Crystal, Functional, Remark, Schottky barrier to the valence band [eV]
"CaAg(010) (Cmcm) on an InGaAs₂(100) (P4̄m2) [zincblende (110)] substrate, coincidence cell 3", ML-r2SCAN+rVV10 with HSE06 band edges, this method failed a lab check, 0.50
NbSb₂(201̄) (C2/m) on a BN(110) (F4̄3m) substrate, ML-r2SCAN+rVV10 with HSE06 band edges, this method failed a lab check, 2.91
Co₂Si(001) (Pnma) on a ThOS(001) (P4/nmm) substrate, ML-r2SCAN+rVV10 with HSE06 band edges, this method failed a lab check, 1.93
NbAs₂(201̄) (C2/m) on a CaS(100) (Fm3̄m) substrate, ML-r2SCAN+rVV10 with HSE06 band edges, this method failed a lab check, 1.15